Surrogate-model predictions for materials that may not exist (not calculations)

According to ML-DFT (r2SCAN), Sr$_3$Sn$_4$ (space group I4/mmm) has a plasma frequency ω$_p$ of 3.26 eV.
According to ML-DFT (r2SCAN), Pd$_2$Ni$_7$FeAl (space group Immm) has a plasma frequency ω$_p$ of 4.54 eV.
At the ML-DFT (r2SCAN) level, Fe3Ni17Pd12 (space group P42/mmc) shows a plasma frequency ω$_p$ of 5.24 eV.
According to ML-r2SCAN, from the Fermi surface, Y11P2C40 (space group F-43m) has an average plasma frequency of 2.65 eV.
According to ML-DFT (r2SCAN), In$_2$Zn$_4$Zr$_9$Mg$_9$ (space group P4/nmm) has a plasma frequency ω$_p$ of 2.80 eV.
At the ML-DFT (r2SCAN) level, LaCu3Ga9 (space group C2/m) shows a plasma frequency ω$_p$ of 5.54 eV.
According to ML-DFT (r2SCAN), RhCo$_8$Fe$_2$ (space group C2/m) has a plasma frequency ω$_p$ of 5.86 eV.
According to ML-DFT (r2SCAN), Ni$_2$Ti$_4$Hf$_{11}$Se$_{10}$ (space group Immm) has a plasma frequency ω$_p$ of 2.12 eV.